However they are worded, all statements below give machine-learned estimates of the named method's results, not calculations or measurements. Some random noise has been added.

Within the ML-hybrid DFT (HSE06) approximation, the binding energy Eb for neutral pair from neutral constituents (positive means attraction) for the Ti-Cr pair (Ti(Si)–Cr(i)) in diamond cubic silicon takes the value 1.2 eV.
Here the work of separation (relaxed separated slabs minus the joined interface, per unit area, with the impurity on its preferred side) for an overlayer of TiN (001) on polar orthorhombic hafnia-type ZrO₂ (100) with 0.38 ML of N at the buried interface (remark: not checked against measurements) is given by ML-DFT (r2SCAN) as 1.1 J m-2.
Turning to the V (110)/LiTaO₃ (101̄0) stack with 0.41 ML of Cr between the layers (remark: not checked against measurements), the ML-DFT (r2SCAN) work of separation (relaxed separated slabs minus the joined interface, per unit area, with the impurity on its preferred side) amounts to 1.7 J m-2.
Estimated pair stabilization energy (energy saved by combining two neutral defects into a neutral complex) for a single Mo adatom as a nearest neighbour of an adsorbed Ni atom in 1L-MoS₂ (ML-hybrid DFT (HSE06)): 1.99 eV.
In ML-hybrid DFT (HSE06), the interstitial detachment energy (cost of moving the added interstitial far from the cluster, all species neutral) associated with the vacancy-dopant cluster Zn2V in Si-I with a single Ru interstitial attached is 2.72 eV.
The value we adopt for the ML-r2SCAN+rVV10 relaxed work of separation (impurity left on the energetically preferred surface) of Ga (010) deposited over H at a dose of 1.3e15 cm^-2 on MgF₂ (100) (remark: this method failed a lab check: a work of adhesion's change between two substrates) is 0.3 J m-2.
